Machine-learning estimates, not calculations

Calculations on Ag on Al's site next to interstitial vanadium (V, which isn't a vacancy) in wurtzite AlN (space group P63mc) with estimated DFT-HSE06 (remark: shallow levels aren't counted) yield a (-1/-2) level relative to the valence band maximum of 5.35 eV.
Calculations on Ca on In's site next to interstitial In in CuAu-I ordered InGaAs2 (space group P-4m2) (an ordered alloy) with estimated DFT-HSE06 (remark: shallow levels aren't counted) yield a (+2/0) level relative to the valence band maximum of 0.62 eV.
With ML-DFT-HSE06, we obtain for Ba on Hf's site next to La on Hf's site in monoclinic HfO2 (space group P21/c) (remark: shallow levels aren't counted) a (0/-1) level relative to the valence band maximum of 0.93 eV.
Calculations on a substitutional palladium impurity next to an interstitial vanadium atom in silicon with ML-estimated DFT-HSE06 (remark: shallow levels aren't counted) yield a (+2/+1) level relative to the valence band maximum of 0.04 eV.
With ML-predicted DFT-HSE06, we obtain for the yttrium-lithium pair (Y_Si–Li_i) in α-quartz silicon dioxide (space group P3221, trigonal) (remark: shallow levels aren't counted) a (0/-2) level relative to the valence band maximum of 7.44 eV.
Calculations on the lanthanum-vacancy pair (La_W–V_W) in 2H-tungsten diselenide (space group P63/mmc, hexagonal) with ML-predicted DFT-HSE06 (remark: shallow levels aren't counted) yield a (-2/-3) level relative to the valence band maximum of 1.34 eV.
With estimated DFT-HSE06, we obtain for the iron-nickel pair (Fe_i–Ni_i) in gallium(III) nitride (remark: shallow levels aren't counted) a (+1/0) level relative to the valence band maximum of 2.66 eV.
With ML-estimated DFT-HSE06, we obtain for the iron-sodium pair (Fe_Zn–Na_Zn) in zinc(II) oxide (remark: shallow levels aren't counted) a (0/-1) level relative to the valence band maximum of 2.35 eV.
With estimated DFT-HSE06, we obtain for the gallium-nickel pair (Ga_Si–Ni_i) in 4H-silicon carbide (space group P63mc, hexagonal) (remark: shallow levels aren't counted) a (+1/0) level relative to the valence band maximum of 0.54 eV.
Calculations on the tellurium-gallium pair (Te_O–Ga_i) in beta-gallium(III) oxide (space group C2/m, monoclinic) with ML-estimated DFT-HSE06 (remark: shallow levels aren't counted) yield a (+7/+5) level relative to the valence band maximum of 0.21 eV.
Calculations on the beryllium-sodium pair (Be_i–Na_i) in indium(III) phosphide with ML-predicted DFT-HSE06 (remark: shallow levels aren't counted) yield a (+3/+1) level relative to the valence band maximum of 0.93 eV.
With ML-DFT-HSE06, we obtain for the beryllium-oxygen pair (Be_i–O_i) in beta-silicon nitride (space group P63/m, hexagonal) (remark: shallow levels aren't counted) a (+2/+1) level relative to the valence band maximum of 0.8 eV.
With ML-estimated DFT-HSE06, we obtain for the calcium-vacancy pair (Ca_Ge–V_Ge) in germanium (remark: shallow levels aren't counted) a (0/-1) level relative to the valence band maximum of 0.23 eV.
With estimated DFT-HSE06, we obtain for the antimony-tellurium pair (Sb_Zn–Te_i) in zinc telluride (remark: shallow levels aren't counted) a (+1/0) level relative to the valence band maximum of 1.22 eV.
Calculations on the gallium-chlorine pair (Ga_F–Cl_i) in fluorite calcium fluoride with estimated DFT-HSE06 (remark: shallow levels aren't counted) yield a (+2/+1) level relative to the valence band maximum of 4.01 eV.
With estimated DFT-HSE06, we obtain for the sodium-phosphorus pair (Na_B–P_B) in cubic boron arsenide (space group F-43m, cubic) (remark: shallow levels aren't counted) a (+2/+1) level relative to the valence band maximum of 0.05 eV.
Calculations on the carbon-chlorine pair (C_O–Cl_O) in wurtzite beryllia (space group P63mc, hexagonal) with ML-estimated DFT-HSE06 (remark: shallow levels aren't counted) yield a (+2/+1) level relative to the valence band maximum of 2.17 eV.
Calculations on the chlorine-copper pair (Cl_i–Cu_i) in magnesia with ML-predicted DFT-HSE06 (remark: shallow levels aren't counted) yield a (+3/+2) level relative to the valence band maximum of 1.83 eV.
Calculations on the selenium-vacancy pair (Se_O–V_O) in monoclinic zirconium dioxide with ML-predicted DFT-HSE06 (remark: shallow levels aren't counted) yield a (+1/0) level relative to the valence band maximum of 4.23 eV.
With estimated DFT-HSE06, we obtain for the silver-yttrium pair (Ag_Zr–Y_Zr) in HZO (space group Pc, monoclinic) (an ordered alloy) (remark: shallow levels aren't counted) a (-2/-3) level relative to the valence band maximum of 1.83 eV.
Calculations on Al on Ti's site next to Zn on Ti's site in anatase TiO2 (space group I41/amd) with ML-predicted DFT-HSE06 (remark: shallow levels aren't counted) yield a (-1/-3) level relative to the valence band maximum of 1.39 eV.
Calculations on S on O's site next to interstitial Cu in α-Al2O3 (space group R-3c) with ML-DFT-HSE06 (remark: shallow levels aren't counted) yield a (+2/+1) level relative to the valence band maximum of 2.83 eV.
With ML-predicted DFT-HSE06, we obtain for the niobium-titanium pair (Nb_Sc–Ti_Sc) in bixbyite scandia (remark: shallow levels aren't counted) a (+2/+1) level relative to the valence band maximum of 3.72 eV.
Calculations on In on Sn's site next to Sc on Sn's site in alpha-SnO (space group P4/nmm) with estimated DFT-HSE06 (remark: shallow levels aren't counted) yield a (0/-2) level relative to the valence band maximum of 0.51 eV.
Calculations on Ag on C's site next to Al on C's site in C (space group Fd-3m) with ML-estimated DFT-HSE06 (remark: shallow levels aren't counted) yield a (+1/0) level relative to the valence band maximum of 0.98 eV.
Calculations on the indium-vacancy pair (In_La–V_La) in hexagonal lanthana (space group P-3m1, trigonal) with ML-predicted DFT-HSE06 (remark: shallow levels aren't counted) yield a (0/-1) level relative to the valence band maximum of 1.06 eV.
Calculations on Lu on Ga's site next to a vacancy of Ga in zinc-blende GaAs (space group F-43m) with ML-DFT-HSE06 (remark: shallow levels aren't counted) yield a (0/-1) level relative to the valence band maximum of 0.23 eV.